Rough figures, taken from calculations and perturbed at random

{"formula": "monoclinic HfO2", "case": "vacancy–Nb defect pair (V_Hf–Nb_Hf)", "xc": "approximate HSE06 hybrid DFT", "remark": "the host may rearrange around Nb_Hf–v_Hf(+1); Nb_Hf–v_Hf can rearrange into a lower defect; the host may rearrange around v_Hf(0)", "complex binding energy for (Nb_Hf-V_Hf)^{+1} from Nb_Hf^{+1} + V_Hf^{0} (positive = bound) [eV]": 0.55}
{"formula": "beta-Si3N4", "case": "vacancy–B defect pair (V_N–B_Si)", "xc": "approximate HSE06 hybrid DFT", "remark": "B_Si–v_N(-2) has rearranged away from the named sites", "complex binding energy for (B_Si-V_N)^{-2} from B_Si^{-1} + V_N^{-1} (positive = bound) [eV]": -0.69}